A machine-learned model estimated all of the following values to approximate the stated functional; they are not calculations or measurements. Some random noise has been added.

The estimated HSE06 data give the neutral complex binding energy for one Sc atom in place of a host Ge atom directly beside the Na interstitial in SiGe, ordered as zinc blende (the real alloy is random) as 1.3 eV.
Checked the estimated HSE06 incremental interstitial binding energy for the defect in Si made by adding the Zr interstitial to the vacancy-centred B3V cluster (remark: all defects neutral) and got 4.3 eV.
Applied to an interstitial Fe atom attached to the vacancy-dopant cluster In4V in Ge (Fd-3m), estimated HSE06 gives the interstitial detachment energy (cost of moving the added interstitial far from the cluster, all species neutral) as about 1.6 eV.
With the estimated HSE06 functional, the neutral binding energy (referenced to the two isolated neutral defects, positive if pairing is favoured) for a single Mn interstitial next to a substitutional Bi atom in silicon works out to about 0.3 eV.
For a system consisting of a defect pair in Ge (Fd-3m) with one Al atom in place of a host Ge atom next to the S_i defect, the estimated HSE06 association energy (energy released on pairing, with all species neutral) is 0.42 eV.
Modelling the complex formed when one vanadium atom in an interstitial position joins a cluster of three Bi substituted next to a vacancy in silicon (remark: all defects neutral) with estimated HSE06, one finds that the stepwise interstitial binding energy is 1.4 eV.
We report the estimated HSE06 pairwise binding energy for a single Y atom replacing Ge directly beside Fe at an interstitial site in germanium (remark: all defects neutral) as 2.1 eV.
For reference, the estimated HSE06 defect-pair binding energy (all species neutral, positive for attraction) for substitutional Al on the Ge site with Be occupying one Ge site as its nearest neighbour in germanium is about 0.1 eV.
Entry for Pd at a site normally held by Si and the B interstitial side by side in silicon: estimated HSE06 neutral-state binding energy = about 3.9 eV.
Estimated HSE06 | a defect pair in Ge (Fd-3m) with a single Au interstitial next to an interstitial Ta atom | complex binding energy (sum of the two neutral formation energies minus that of the neutral pair) | about 1.7 eV
As for one Al atom in an interstitial position held at a cluster of four Te substituted next to a vacancy in germanium (remark: all defects neutral), the incremental interstitial binding energy with estimated HSE06 comes out at about 1.59 eV.
[estimated HSE06] The cluster binding energy (isolated neutral vacancy and dopants minus the neutral cluster) for a vacancy whose nearest neighbours include two P and one B in silicon is about 3.8 eV.
Our estimated HSE06 estimate of the pair binding energy for Ta on a host lattice site paired with La at a site normally held by Ge at nearest-neighbour distance in germanium (remark: all defects neutral) is 2.8 eV.
In the estimated HSE06 description of the nearest-neighbour pair of Y on a host lattice site and substitutional Ca on the Ge site in germanium (remark: all defects neutral), the defect-pair binding energy is about 2.57 eV.
Turning to interstitial vanadium held at a cluster of two Se substituted next to a vacancy in silicon (remark: all defects neutral), the estimated HSE06 interstitial trapping energy amounts to 1.9 eV.
For the complex binding energy (sum of the two neutral formation energies minus that of the neutral pair) for a single S atom replacing Ge and a single Cd atom replacing Ge side by side in Ge (Fd-3m), the estimated HSE06 value is about 2.1 eV.
The estimated HSE06 result for the vacancy-dopant cluster binding energy (amount by which the neutral cluster lies below all its isolated neutral parts) of a complex of one vacancy and one Te and three Sn on adjoining lattice sites in silicon is 5.1 eV.
Question: For the 1NN complex of one Ta atom in an interstitial position with substitutional O on the Si site in Si (remark: all defects neutral), what is the defect-defect binding energy in estimated HSE06? Answer: 2.41 eV.
